Estimates, from a fitted model

For each compound: ML-estimated melting point [K]; ML-estimated θ_D [K]; ML-estimated incompressibility [gigapascals]; ML-estimated Hill shear modulus [GPa]
TeRu, 1600, 280, 131, 55
CuHf, 1400, 250, 123, 49.3
Sc2Ge2O7, 1900, 560, 159, 66
Fe3Eu3Se7, 1400, 200, 49.2, 23.0
RhGeSe, 1400, 380, 135, 77
PbPrK3Cs2Cl12, 810, 160, 15.0, 7.2
CaMnF4, 1300, 420, 78, 30.7
copper(II) iodide (I41/acd), 640, 140, 18.6, 8.8
SmLiF4, 1100, 370, 77, 33.3
NiFe2S4, 1200, 370, 79, 38.7
Tl3TaO4, 990, 140, 24.9, 11.4
Rb1.82Tl0.18TeBr6, 900, 130, 14.9, 7.1
selenium disulfide, 400, 160, 10.8, 7.3
CsReS4 (I41/amd), 930, 130, 13.5, 6.6
Fe3Re7, 2300, 390, 328, 150
AlCsTe2, 1100, 110, 13.0, 6.2
Ag7V2 (P-3m1), 1200, 230, 101, 36.7
nickel metasilicate, 1800, 660, 141, 79
Ni2Al, 1500, 440, 172, 68
Gd6SO12, 2200, 380, 141, 57